Surrogate-model predictions

crystal  method  remark  work of separation [J/m²]
hexagonal ZnS(101̄0) [4H polytype]/MgSiAs₂(101) stack  estimated r2SCAN+rVV10  -  0.71
Y₅Si₃(0001)/Bi₂Te₂S(0001) stack  estimated r2SCAN+rVV10  this method failed a lab check: work of separation  2.05
Mo₃B₂(201)/CuAu(101) stack  estimated r2SCAN+rVV10  -  3.5
YGe(010)/NbAs(103) stack  estimated r2SCAN+rVV10  -  1.93
Pnma ZrPtGe(100) on Pm-3m NiAl(110)  estimated r2SCAN+rVV10  -  3.25
Ti₅Si₄(001)/Mg₂NF(001) stack  estimated r2SCAN+rVV10  this method failed a lab check: work of separation  1.63
P63/mmc V2GaC(0001) on Cmce BaSiN2(010)  estimated r2SCAN+rVV10  this method failed a lab check: work of separation  0.71
Y₂BiO₂(101)/TiRu(100) stack  estimated r2SCAN+rVV10  -  2.3
Zr₃Ge(100)/AlB2-type YSi₂(101̄0) stack  estimated r2SCAN+rVV10  -  3.51
Nb₅Se₄(100)/BeS(110) stack  estimated r2SCAN+rVV10  this method failed a lab check: work of separation  0.67
HfMo₂(100)/CsF(100) stack  estimated r2SCAN+rVV10  this method failed a lab check: work of separation  0.81
Ce(111) on LaGaO3(010) (orthorhombic perovskite structure)  estimated r2SCAN+rVV10  this method failed a lab check: a work of adhesion's change between two substrates  3.87